Rough figures, taken from calculations and perturbed at random

approximate HSE06 predicts that a selenium–vacancy defect pair (Se_As–V_Ga) in GaAs (remark: v_Ga can rearrange into a lower defect) has a binding energy for (Se_As-V_Ga)′′ formed from Se_As^{•} + V_Ga′′′ (positive means attraction) of 1.59 eV. approximate HSE06 predicts that a carbon–magnesium defect pair (C_O–Mg_Hf) in baddeleyite-type HfO2 has a binding energy for (C_O-Mg_Hf)^{••} formed from C_O^{••••} + Mg_Hf′′ (positive means attraction) of 3.07 eV. approximate HSE06 predicts that a carbon–titanium defect pair (C_Al–Ti_Al) in corundum (Al2O3) (remark: C_Al–Ti_Al(-3) has rearranged away from the named sites; the host may rearrange around C_Al(-3)) has a binding energy for (C_Al-Ti_Al)′′′ formed from C_Al′′′ + Ti_Al^{×} (positive means attraction) of 1.67 eV. approximate HSE06 gives a scandium–hydrogen defect pair (Sc_Ti–H_i) in tetragonal SrTiO3 (remark: sensitive to the host's soft mode; the perfect host can distort, which the reference lacks) a binding energy for neutral pair from neutral constituents (positive means attraction) of 2.61 eV. approximate HSE06 gives a germanium–nitrogen defect pair (Ge_Zr–N_O) in monoclinic ZrO2 a binding energy for (Ge_Zr-N_O)^{•} formed from Ge_Zr^{×} + N_O^{•} (positive means attraction) of 0.83 eV. approximate HSE06 gives a gallium–yttrium defect pair (Ga_Al–Y_Al) in AlN a binding energy for Fermi energy at mid-gap (positive means attraction) of 0.19 eV. approximate HSE06 predicts that Al on Ga's site next to Fe on Ga's site in beta-Ga2O3 (space group C2/m) has a binding energy for (Al_Ga-Fe_Ga)′ formed from Al_Ga^{×} + Fe_Ga′ (positive means attraction) of 0.18 eV. approximate HSE06 gives an arsenic–zirconium defect pair (As_Si–Zr_Si) in alpha-quartz SiO2 (space group P3_221) a binding energy for neutral pair from neutral constituents (positive means attraction) of 0.23 eV. approximate HSE06 predicts that a hafnium–oxygen defect pair (Hf_Si–O_N) in beta-Si3N4 (space group P6_3/m) (remark: the host may rearrange around O_N(0)) has a binding energy for neutral pair from neutral constituents (positive means attraction) of 0.97 eV. approximate HSE06 gives an aluminum–silicon defect pair (Al_Ge–Si_Ge) in alpha-quartz GeO2 a binding energy for (Al_Ge-Si_Ge)′ formed from Al_Ge′ + Si_Ge^{×} (positive means attraction) of 0.25 eV. approximate HSE06 gives a nitrogen–vacancy defect pair (N_O–V_O) in cubic Sc2O3 a binding energy for (N_O-V_O)^{••} formed from N_O^{×} + V_O^{••} (positive means attraction) of 0.45 eV. approximate HSE06 gives a manganese–hydrogen defect pair (Mn_Ga–H_i) in GaN a binding energy for (Mn_Ga-H_i)^{••} formed from Mn_Ga^{•} + H_i^{•} (positive means attraction) of -0.23 eV. approximate HSE06 gives a silver–sulfur defect pair (Ag_Zn–S_O) in ZnO (remark: the host may rearrange around S_O(+2)) a binding energy for (Ag_Zn-S_O)^{•••} formed from Ag_Zn^{•} + S_O^{••} (positive means attraction) of 2.59 eV. approximate HSE06 gives a beryllium–sulfur defect pair (Be_C–S_C) in cubic diamond (C) a binding energy for (Be_C-S_C)′ formed from Be_C′′ + S_C^{•} (positive means attraction) of 3.36 eV. approximate HSE06 predicts that S on As's site next to Si on In's site in CuAu-I ordered InGaAs2 (space group P-4m2) (an ordered alloy) has a binding energy for Fermi energy at the conduction band edge (positive means attraction) of -1.02 eV. approximate HSE06 gives Zn on Si's site next to interstitial Cu in diamond cubic Si (space group Fd-3m) a binding energy for (Zn_Si-Cu_i)^{•} formed from Zn_Si^{×} + Cu_i^{•} (positive means attraction) of 0.92 eV.